These calculated values have been blurred a little, so none is exact.

With approximate HSE06, the binding energy E_b for (Sn_Ga-W_In)⁴⁺ from Sn_Ga⁺ + W_In³⁺ (positive if bound) for W substituting for In adjacent to Sn substituting for Ga (WIn–SnGa) in InGaZnO4 (IGZO) (#10, ordered arrangement of the alloy atoms) (remark: Sn_Ga–W_In(+4) can rearrange into a lower defect; Sn_Ga–W_In(+4) may not be converged; W_In(+3) may not be converged) is -1.15 eV.
Modelling Na substituting for Mg adjacent to Na substituting for Mg (NaMg–NaMg) in MgO (magnesia) with approximate HSE06, one finds that the binding energy E_b for E_F at the VBM (positive if bound) is about 0.4 eV.
According to approximate r²SCAN, the binding energy E_b for (N_O-N_O)²⁻ from N_O⁻ + N_O⁻ (positive if bound) for a N-on-O antisite defect adjacent to a N-on-O antisite defect (NO–NO) in Si2N2O (disilicon dinitride oxide) (#36) equals about -0.5 eV.
Note on a Na interstitial adjacent to a substitutional Zn atom (Na_i–Zn_Si) in Si (silicon): binding energy E_b for E_F at the VBM (positive if bound) with approximate HSE06 is 0.57 eV.
Next is P substituting for Si adjacent to Ga substituting for Si (PSi–GaSi) in zinc-blende Si0.5Ge0.5 (#216, ordered arrangement of the alloy atoms) (remark: Ga_Si–P_Si(0) can rearrange into a lower defect; P_Si(+1) can rearrange into a lower defect), where approximate HSE06 puts the binding energy E_b for (Ga_Si-P_Si)⁰ from Ga_Si⁻ + P_Si⁺ (positive if bound) at 0.06 eV.
Result for a C-site vacancy adjacent to a C-site vacancy (VC–VC) in 4H-silicon carbide, approximate HSE06 level, binding energy E_b for E_F at the CBM (positive if bound): about 1.19 eV.
With exchange and correlation described by approximate r²SCAN, the binding energy E_b for (C_N-S_N)⁺ from C_N⁰ + S_N⁺ (positive if bound) for S substituting for N adjacent to C substituting for N (SN–CN) in AlN (aluminum nitride) is about 0.16 eV.
Entry for a B-site vacancy adjacent to an As-on-B antisite defect (VB–AsB) in cubic boron arsenide (#216): approximate r²SCAN binding energy E_b for (As_B-V_B)⁺ from As_B²⁺ + V_B⁻ (positive if bound) = about 1.59 eV.
If you need the binding energy E_b for (Si_C-N_i)⁺ from Si_C⁰ + N_i⁺ (positive if bound) for Si on C's site next to interstitial N in 4H-SiC (P63mc) (remark: Si_C–N_i can rearrange into a lower defect; N_i can rearrange into a lower defect), approximate HSE06 gives 1.59 eV.
The approximate PBE0 data give the binding energy E_b for (C_Si-O_i)⁰ from C_Si⁰ + O_i⁰ (positive if bound) for C on Si's site next to interstitial O in beta-Si3N4 (P63/m) (remark: C_Si–O_i(0) can rearrange into a lower defect; C_Si–O_i can rearrange into a lower defect) as 1.61 eV.
Next is C on O's site next to interstitial Cu in monoclinic HfO2 (P21/c) (remark: the host may rearrange around C_O–Cu_i(-3); a level of C_O–Cu_i may be missing), where approximate HSE06 puts the binding energy E_b for E_F at the CBM (positive if bound) at 0.62 eV.
Applied to Sc on Ti's site next to a vacancy of Sr in tetragonal SrTiO3 (I4/mcm) (remark: sensitive to the host's soft mode; the perfect host can distort, which the reference lacks), approximate HSE06 gives the binding energy E_b for (Sc_Ti-V_Sr)³⁻ from Sc_Ti⁻ + V_Sr²⁻ (positive if bound) as 0.21 eV.
[approximate PBE0] The binding energy E_b for (La_Zr-Sr_Zr)⁰ from La_Zr⁰ + Sr_Zr⁰ (positive if bound) for La on Zr's site next to Sr on Zr's site in monoclinic ZrO2 (P21/c) (remark: the host may rearrange around La_Zr–Sr_Zr(0); the host may rearrange around Sr_Zr(0)) is about 0.40 eV.
Method: approximate HSE06; property: binding energy E_b for E_F at the CBM (positive if bound); structure: P substituting for S adjacent to O substituting for S (PS–OS) in 2H-molybdenum disulphide; value: about -0.2 eV.
